Machine-learning estimates, not calculations

orthorhombic TiGe$_2$(111)/cubic Pd$_3$Sn(100) stack by ML-predicted r²SCAN+rVV10 => W$_{sep}$ 3.23 J/m²
fcc Ag(110)/orthorhombic ZrGe$_2$(010) stack by ML-predicted r²SCAN+rVV10 => W$_{sep}$ 2.03 J/m²
hexagonal Ti$_2$GaC(10$\bar{1}$0)/tetragonal ScVO$_4$(100) stack by ML-predicted r²SCAN+rVV10 (remark: this method failed a lab check: work of separation) => W$_{sep}$ 1.19 J/m²
orthorhombic SrSn(001)/orthorhombic Cu$_2$CdGeS$_4$(010) stack by ML-predicted r²SCAN+rVV10 (remark: this method failed a lab check: work of separation) => W$_{sep}$ 0.85 J/m²
MAX-phase Ti$_2$AlN(0001)/CdSb-type ZnAs(010) stack by ML-predicted r²SCAN+rVV10 (remark: this method failed a lab check: work of separation) => W$_{sep}$ 3.4 J/m²
L12 Ni$_3$Si(111)/hexagonal SrCuAs(0001) stack by ML-predicted r²SCAN+rVV10 (remark: this method failed a lab check: work of separation) => W$_{sep}$ 1.25 J/m²
bcc Cr(110)/orthorhombic Sr$_2$SnS$_4$(010) stack by ML-predicted r²SCAN+rVV10 (remark: this method failed a lab check: work of separation) => W$_{sep}$ 1.8 J/m²
fergusonite NdNbO$_4$(010)/tetragonal HfO$_2$(101) stack by ML-predicted r²SCAN+rVV10 => W$_{sep}$ 1.57 J/m²
cubic Ca$_3$SnO(110)/orthorhombic Sc$_2$Te$_3$(001) stack by ML-predicted r²SCAN+rVV10 => W$_{sep}$ 0.89 J/m²
P-3m1 Co2AlSi2(0001) on Pmmn Cu3Al(100) by ML-predicted r²SCAN+rVV10 => W$_{sep}$ 2.79 J/m²
MAX-phase Zr$_2$InN(10$\bar{1}$0)/fcc Th(111) stack by ML-predicted r²SCAN+rVV10 => W$_{sep}$ 1.71 J/m²
tetragonal V$_8$N(110)/tetragonal Y$_2$BiO$_2$(101) stack by ML-predicted r²SCAN+rVV10 => W$_{sep}$ 2.51 J/m²